Machine-learning estimates, not calculations

corundum (Al2O3), F(O)–Na(i) center by estimated hybrid DFT (HSE06) (remark: shallow levels aren't counted) => (2+/0) level relative to the valence band maximum 6.62 eV
AlN, Si(Al)–Zn(Al) center by ML-estimated hybrid DFT (HSE06) (remark: shallow levels aren't counted) => (+/0) level relative to the valence band maximum 0.41 eV
AlAs, Mg(Al)–V(As) center by ML-hybrid DFT (HSE06) (remark: shallow levels aren't counted) => (-/2-) level relative to the valence band maximum 1.79 eV
ZnO, S(O)–Se(O) center by ML-estimated hybrid DFT (HSE06) (remark: shallow levels aren't counted) => (+/0) level relative to the valence band maximum 0.59 eV
rutile SnO2 [P4_2/mnm, No. 136], F(O)–Fe(i) center by ML-estimated hybrid DFT (HSE06) (remark: shallow levels aren't counted) => (2+/+) level relative to the valence band maximum 2.18 eV
GaP, H(i)–Na(i) center by ML-predicted hybrid DFT (HSE06) (remark: shallow levels aren't counted) => (2+/0) level relative to the valence band maximum 0.74 eV
diamond cubic Si [Fd-3m], Sb on Si's site next to interstitial Li by ML-hybrid DFT (HSE06) (remark: shallow levels aren't counted) => (2+/0) level relative to the valence band maximum 0.99 eV
monoclinic ordered Hf0.5Zr0.5O2 [Pc, No. 7], La(Zr)–Mg(Zr) center, an ordered alloy by ML-estimated hybrid DFT (HSE06) (remark: shallow levels aren't counted) => (0/-) level relative to the valence band maximum 0.96 eV
diamond-cubic Ge [Fd-3m], Si on Ge's site next to interstitial Cr by surrogate hybrid DFT (HSE06) (remark: shallow levels aren't counted) => (+/0) level relative to the valence band maximum 0.7 eV
beta-Ga2O3 [C2/m, No. 12], Mo(Ga)–Si(Ga) center by surrogate hybrid DFT (HSE06) (remark: shallow levels aren't counted) => (2+/+) level relative to the valence band maximum 2.81 eV
wurtzite GaN [P63mc], vacancy of Ga next to interstitial Be by estimated hybrid DFT (HSE06) (remark: shallow levels aren't counted) => (+/0) level relative to the valence band maximum 0.61 eV
monoclinic InGaZnO4 [P2/m, No. 10], Ge(In)–Mg(Ga) center, an ordered alloy by estimated hybrid DFT (HSE06) (remark: shallow levels aren't counted) => (+/0) level relative to the valence band maximum 0.17 eV
rhombohedral LaAlO3 [R-3c], B on La's site next to interstitial Co by estimated hybrid DFT (HSE06) (remark: shallow levels aren't counted) => (3+/2+) level relative to the valence band maximum 1.39 eV
sinoite (Si2N2O), In(Si)–Mg(Si) center by ML-predicted hybrid DFT (HSE06) (remark: shallow levels aren't counted) => (2-/3-) level relative to the valence band maximum 3.18 eV
cubic CeO2, Ga(Ce)–V(Ce) center by estimated hybrid DFT (HSE06) (remark: shallow levels aren't counted) => (-/2-) level relative to the valence band maximum 1.46 eV
tetragonal GeO2, N(O)–Na(Ge) center by surrogate hybrid DFT (HSE06) (remark: shallow levels aren't counted) => (-/2-) level relative to the valence band maximum 2.01 eV
4H-SiC [P63mc], S on Si's site next to interstitial N by surrogate hybrid DFT (HSE06) (remark: shallow levels aren't counted) => (2+/+) level relative to the valence band maximum 0.22 eV
α-quartz SiO2 [P3_221, No. 154], Mg(Si)–C(i) center by ML-hybrid DFT (HSE06) (remark: shallow levels aren't counted) => (0/-) level relative to the valence band maximum 3.74 eV
ZrSiO4 [I41/amd], P on Si's site next to W on Zr's site by ML-estimated hybrid DFT (HSE06) (remark: shallow levels aren't counted) => (2-/3-) level relative to the valence band maximum 6.34 eV
monoclinic HfO2 [P2_1/c, No. 14], Sc(Hf)–Ni(i) center by ML-hybrid DFT (HSE06) (remark: shallow levels aren't counted) => (2+/+) level relative to the valence band maximum 1.37 eV
h-BN [P63/mmc], O on N's site next to Re on B's site by ML-hybrid DFT (HSE06) (remark: shallow levels aren't counted) => (+/0) level relative to the valence band maximum 3.13 eV
anatase (TiO2), In(Ti)–Sn(Ti) center by surrogate hybrid DFT (HSE06) (remark: shallow levels aren't counted) => (0/-) level relative to the valence band maximum 0.81 eV
monoclinic ZrO2, C(O)–Lu(Zr) center by surrogate hybrid DFT (HSE06) (remark: shallow levels aren't counted) => (0/3-) level relative to the valence band maximum 3.34 eV
cubic CaF2, Si(Ca)–N(i) center by surrogate hybrid DFT (HSE06) (remark: shallow levels aren't counted) => (4+/3+) level relative to the valence band maximum 1.73 eV
cubic Sc2O3 [Ia-3], P on O's site next to a vacancy of O by ML-predicted hybrid DFT (HSE06) (remark: shallow levels aren't counted) => (0/-) level relative to the valence band maximum 4.65 eV
GaAs, Cr(i)–Cu(i) center by surrogate hybrid DFT (HSE06) (remark: shallow levels aren't counted) => (0/-) level relative to the valence band maximum 1.28 eV
hafnon (HfSiO4), La(Si)–V(Si) center by ML-predicted hybrid DFT (HSE06) (remark: shallow levels aren't counted) => (0/-) level relative to the valence band maximum 1.92 eV
ZnSe, Cl(Se)–Sb(Zn) center by estimated hybrid DFT (HSE06) (remark: shallow levels aren't counted) => (2+/+) level relative to the valence band maximum 1.34 eV
cuprite (Cu2O), Hf(Cu)–Sr(Cu) center by estimated hybrid DFT (HSE06) (remark: shallow levels aren't counted) => (2+/+) level relative to the valence band maximum 1.15 eV
InP, Mo(In)–F(i) center by surrogate hybrid DFT (HSE06) (remark: shallow levels aren't counted) => (2+/+) level relative to the valence band maximum 0.52 eV
hexagonal La2O3 [P-3m1], As on O's site next to interstitial C by ML-predicted hybrid DFT (HSE06) (remark: shallow levels aren't counted) => (8+/7+) level relative to the valence band maximum 0.75 eV
β-Si3N4 [P63/m], Ca on Si's site next to Sc on Si's site by surrogate hybrid DFT (HSE06) (remark: shallow levels aren't counted) => (2-/3-) level relative to the valence band maximum 2.62 eV